At the ML-DFT-r2SCAN level, SrMgNi3 (P63/mmc) shows a ΔEf of 0.0 eV per atom.
At the ML-DFT-r2SCAN level, BaCo2Ge2 (I4/mmm) shows a plasma energy of 2.5 eV.
At the ML-r2SCAN+rVV10 with HSE06 band edges level, the cubic beryllium selenide (111)A/cubic carbon(111) heterointerface shows a VBO (BeSe − C) of -0.1 eV.
At the ML-DFT-HSE06 level, H at an interstitial site in Zn3TeS2 (Fdd2) (remark: further charges may be stable) shows a (0/-) thermodynamic transition level above the valence band edge of 1.6 eV.
At the ML-r2SCAN+rVV10 level, the (100) surface of SrCaAuBi (F-43m) shows an ionization potential of 3.4 eV.
At the ML-r2SCAN+rVV10 level, Zr0.68Y0.21Al0.11O1.058N0.521 glass (remark: a learned potential made the glass) shows a Young's modulus of elasticity of 138 GPa.
According to ML-DFT-r2SCAN, a neutral N vacancy in Hf4ZrN5 (I4/m) (N-rich) has a ΔEf of 3.4 eV.
According to ML-r2SCAN+rVV10, Cs2TlSbBr6 (P-1) has a ΔEf of -1.3 eV per atom.
According to ML-r2SCAN on a learned potential's paths, Ho vacancy hopping in ordered HoTa0.5Nb0.5B2Pt2 (P6/mmm) (path: the easiest) has an activation energy for migration of 2.7 eV.
At the ML-r2SCAN with HSE06 band edges level, a Ga-on-Hg antisite defect in Ba2HgGa2P4 (C2/m) (remark: further charges may be stable) shows a (+/0) thermodynamic transition level above the valence band edge of 0.7 eV.
According to ML-DFT-r2SCAN, Na2Sr3Mg6Al3 (P-3m1) has an estimated electronic band gap of 0.0 eV.
At the ML-r2SCAN+rVV10 level, ordered Sr0.5Ca0.5Br2 (P-3m1) shows a ΔEf of -2.3 eV per atom.
At the ML-DFT-HSE06 level, Nb at the Zr position in ZrOPo (P213) (remark: further charges may be stable) shows a (0/-) thermodynamic transition level above the valence band edge of 0.8 eV.
According to ML-DFT-HSE06, C at the O position in La2BeSiO6 (C2) (remark: further charges may be stable) has a (+/0) thermodynamic transition level above the valence band edge of 3.0 eV.
At the ML-r2SCAN+rVV10 level, cubic zinc selenide (110) with a cubic potassium magnesium fluoride (110) overlayer (remark: this method failed a lab check) shows an interfacial work of separation of 0.7 J/m2.
According to an ML model of the study of a defect (r2SCAN, against HSE06's band edges), Mg on Al's site in AlN (Fm-3m) (remark: further charges may be stable) has a defect formation energy at mid-gap under the most favorable growth conditions of -1.0 eV.
At the ML-DFT-r2SCAN level, the Ga2Te3 (010) surface (Cc) shows a surface energy of 0.3 J/m2.
At the ML-HSE06+SOC level, Al0.8125Ga0.1875N/In0.1875Ga0.8125N grown on GaN(10−10) (remark: this method failed a lab check) shows a VBO (Al0.8125Ga0.1875N − In0.1875Ga0.8125N) of -0.6 eV.
According to ML-r2SCAN+rVV10, Ge3Sb2MoAs8 (C2/m) has an estimated electronic band gap of 0.0 eV.
According to ML-r2SCAN+U, Li2U(PO4)2 (P-3) has an electron band mass of 19 m₀.
According to ML-r2SCAN+rVV10 with HSE06 band edges, Cu3Au(111) on top of silicon carbide (110) (zinc blende structure) has a Schottky barrier height for electrons of 0.6 eV.
According to ML-DFT-r2SCAN, ReAlPt (P4/nmm) has an estimated electronic band gap of 0.0 eV.
According to ML-DFT-r2SCAN, Ni with Os in solid solution (650 K) has a Gibbs free energy of grain boundary segregation of -0.2 eV.
According to ML-r2SCAN+rVV10 with HSE06 band edges, As at an interstitial site in ordered Mg0.5Cd0.5Te (P-4m2) (in the growth that favours it most) (remark: further charges may be stable) has a formation energy for EF in the middle of the band gap of 2.4 eV.